{"formula": "amorphous Al2O3-HfO2-La2O3 (molar ratio 37.5:43.8:18.8)", "xc": "ML-r2SCAN+rVV10", "remark": "a learned potential made the glass", "Young's modulus [GPa]": 119}
{"formula": "CoAl(110) on PtCoO2(01−12)", "xc": "ML-r2SCAN+rVV10", "remark": "this method failed a lab check", "work of separation [J/m²]": 2.8}
{"formula": "Mg2PdIn2", "sg": "I41/amd", "xc": "ML-hybrid DFT (HSE06)", "predicted band gap [eV]": 0.0}
{"formula": "monoclinic BaSr8Ca2", "sg": "C2/m, monoclinic", "xc": "ML-DFT (r2SCAN)", "plasma frequency [eV]": 1.7}
{"formula": "hexagonal ordered Cs0.75Na0.25(20-21) slab", "sg": "P6_3/mmc, hexagonal", "xc": "ML-r2SCAN+rVV10", "work function [eV]": 2.1}
{"formula": "tetragonal Sc9In2GaN3", "sg": "P-42m, tetragonal", "xc": "ML-DFT (r2SCAN)", "remark": "without LO-TO splitting", "top optical phonon [cm-1]": 508}
{"formula": "tetragonal La2RhPt3P4", "sg": "I4mm, tetragonal", "xc": "ML-DFT-PBEsol", "shear modulus [GPa]": 62}
{"formula": "monoclinic MgZnBeTe3", "sg": "C2/c, monoclinic", "xc": "ML-r2SCAN+rVV10", "bulk modulus [GPa]": 46}
{"formula": "hexagonal ScMoN2(0001) slab", "sg": "P6_3/mmc, hexagonal", "xc": "ML-DFT (r2SCAN)", "surface energy [J/m2]": 2.7}
{"formula": "monoclinic RbUVO5F2", "sg": "P2_1, monoclinic", "xc": "ML-r2SCAN+rVV10", "energy of formation [eV/atom]": -3.1}
{"formula": "orthorhombic Na2ScTaTi6O17", "sg": "Cmmm, orthorhombic", "xc": "ML-r2SCAN, quasi-harmonic to first order", "mean linear thermal expansion at 300 K by r2SCAN [10⁻⁶/K]": 8}
{"formula": "amorphous Ca50Se29Ge21", "xc": "ML-r2SCAN with HSE06's shift", "remark": "a learned potential made the glass; this method failed a lab check", "predicted Tauc gap [eV]": 2.0}
{"formula": "monoclinic hafnium oxide", "sg": "P2_1/c, monoclinic", "case": "La-on-Hf substitution", "xc": "ML-PBE0", "remark": "further charges may be stable", "transition level above valence band (0/-1) [eV]": 1.0}
{"formula": "TlLa3O6", "sg": "R-3", "case": "La migration by the interstitial mechanism, charge: 2, path: the easiest", "xc": "ML-r2SCAN on a learned potential's paths", "migration barrier [eV]": 1.1}
{"formula": "tetragonal Rb12NaSb2P17", "sg": "P4/nnc, tetragonal", "xc": "ML-r2SCAN+rVV10", "hole mass [m_e]": 5}
{"formula": "monoclinic CdFeO2Cl", "sg": "C2/m, monoclinic", "xc": "ML-r2SCAN+U", "hole mass [m_e]": 4}
{"formula": "tetragonal La2YPt7Sn3", "sg": "I-4m2, tetragonal", "xc": "ML-DFT-PBEsol", "phonon-limited resistivity at 300 K [μΩ cm]": 55}
{"formula": "Sr7V4O17", "sg": "R-3m", "xc": "ML-DFT (r2SCAN)", "electronic permittivity": 3.5}
{"formula": "Sm2O2S(0001) [P-3m1]/MoTe2(0001) [P6_3/mmc], coincidence cell 2", "xc": "ML-r2SCAN+rVV10", "remark": "this method failed a lab check", "work of separation [J/m²]": 0.4}
{"formula": "amorphous AlTaO4 on SiGe", "xc": "ML-r2SCAN with hybrid band edges", "remark": "a learned potential made the glass; this method failed a lab check", "electron barrier [eV]": 1.4}
{"formula": "amorphous TiO2-SnO2-In2O3 (molar ratio 78.8:17.6:3.6)", "xc": "ML-r2SCAN+rVV10", "remark": "a learned potential made the glass", "Young's modulus [GPa]": 123}
{"formula": "Ru3Al on amorphous SiO2", "xc": "ML-DFT (r2SCAN)", "remark": "a learned potential made the glass; this method failed a lab check", "effective work function [eV]": 4.3}
{"formula": "hexagonal Pa2AgAl3(11-20) slab", "sg": "P6_3/mmc, hexagonal", "xc": "ML-DFT (r2SCAN)", "work function [eV]": 3.9}
{"formula": "cubic ordered Ga0.25Al0.75N", "sg": "P-43m, cubic", "xc": "ML-DFT (r2SCAN)", "electronic permittivity by r2SCAN": 4.5}
{"formula": "CuAlS2", "sg": "P-4m2", "case": "Mn on Cu's site", "xc": "ML-r2SCAN with HSE06 band edges", "remark": "further charges may be stable", "transition level above valence band (+1/0) [eV]": 2.4}
{"formula": "monoclinic TlMgVCl6", "sg": "C2/c, monoclinic", "xc": "ML-r2SCAN+rVV10", "mean electron mass [m_e]": 8}
{"formula": "Zr/diamond(111) interface", "xc": "ML-DFT (r2SCAN)", "interface energy [J/m²]": 1.6}
{"formula": "trigonal PbVTeO6", "sg": "P-31c, trigonal", "xc": "ML-hybrid DFT (HSE06)", "electronic permittivity": 4.6}
{"formula": "tetragonal Pd5SiSb(001) slab", "sg": "P4/mmm, tetragonal", "xc": "ML-DFT (r2SCAN)", "work function [eV]": 4.8}
{"formula": "Pt(001) on MgB-terminated MgB2(10−14)", "xc": "ML-r2SCAN+rVV10", "remark": "this method failed a lab check", "work of separation [J/m²]": 4.2}
{"formula": "Tc20Ge7As7PSe", "sg": "Cmm2", "xc": "ML-DFT (r2SCAN)", "plasma frequency [eV]": 2.3}
{"formula": "monoclinic CrHgO4", "sg": "C2/m, monoclinic", "xc": "ML-r2SCAN+U", "remark": "without LO-TO splitting", "top optical phonon [cm-1]": 998}